Estimates for ideal, clean interfaces

Compound	Functional	Remark	Ideal work of separation [J/m^2]
film of LaBi(100) (Fm-3m) on InPO4(011) (Cmcm)	ML-predicted r2SCAN+rVV10	this method failed a lab check: work of separation	1.21
film of NbAs(101) (I4_1md) on TmIn3(110) (Pm-3m)	ML-predicted r2SCAN+rVV10	-	2.09
film of PtGe(001) (Pnma) on NdZn(110) (Pm-3m)	ML-predicted r2SCAN+rVV10	-	2.53
film of ZrIr3(100) (Pm-3m) on NbIr(100) (P4/mmm)	ML-predicted r2SCAN+rVV10	-	5.57
film of La(0001) (P6_3/mmc) on Nb3B4(001) (Immm)	ML-predicted r2SCAN+rVV10	-	3.03
film of Ta6S(10-1) (C2/c) on ZnS(110) (F-43m)	ML-predicted r2SCAN+rVV10	this method failed a lab check: work of separation	1.89
film of Mg(0001) (P6_3/mmc) on TaN(100) (Fm-3m)	ML-predicted r2SCAN+rVV10	-	1.34
film of ScB2(0001) (P6/mmm) on CaAgAs(10-10) (P-62m)	ML-predicted r2SCAN+rVV10	this method failed a lab check: work of separation	2.76